Estimates for ideal, clean interfaces

ML-r²SCAN+rVV10 gives the TiAlN₂(001) [rock salt (100)]/NdCd(100) interface a work of separation of 1.67 J/m². ML-r²SCAN+rVV10 predicts that I41/amd TbPO4(110) on Imm2 SrSi6N8(100) has a work of separation of 1.65 J/m². ML-r²SCAN+rVV10 predicts that P4/mmm TiAl(001) on P-6m2 ZrTe(10-10) has a work of separation of 2.99 J/m². ML-r²SCAN+rVV10 gives P6/mmm NbB2(10-11) on R3m GeTe(11-20) (remark: this method failed a lab check: work of separation) a work of separation of 1.32 J/m². ML-r²SCAN+rVV10 predicts that the TiSi(210)/Li(110) interface has a work of separation of 1.71 J/m². ML-r²SCAN+rVV10 gives Pnma Sr2Ge(100) on I41/amd ThSiO4(110) a work of separation of 0.93 J/m². ML-r²SCAN+rVV10 gives the TiSi₂(001) [Cmcm]/NiTe₂(0001) interface a work of separation of 1.05 J/m². ML-r²SCAN+rVV10 predicts that the Mo₅Si₃(110)/cubic CdS(110) interface (remark: this method failed a lab check: work of separation) has a work of separation of 2.04 J/m². ML-r²SCAN+rVV10 gives the Na(111)/V(100) interface a work of separation of 1 J/m². ML-r²SCAN+rVV10 gives the Ir(110)/YOF(0001) interface (remark: this method failed a lab check: work of separation) a work of separation of 0.57 J/m². ML-r²SCAN+rVV10 gives the RbN₃(112)/HfSiO₄(110) interface a work of separation of 0.61 J/m². ML-r²SCAN+rVV10 gives the Ta₅N₆(0001)/CdCN₂(01-12) interface (remark: this method failed a lab check: work of separation) a work of separation of 2.11 J/m². ML-r²SCAN+rVV10 gives the FeB(110)/PbS(100) interface (remark: this method failed a lab check: work of separation) a work of separation of 1.22 J/m². ML-r²SCAN+rVV10 predicts that the LaMg(100)/Cu₃Au(100) interface has a work of separation of 2.48 J/m². ML-r²SCAN+rVV10 gives the ScB₁₂(111)/LiNbO₂(0001) interface (remark: this method failed a lab check: work of separation) a work of separation of 1.54 J/m². ML-r²SCAN+rVV10 gives the Nb₃Te(111)/Ir(100) interface a work of separation of 5.38 J/m².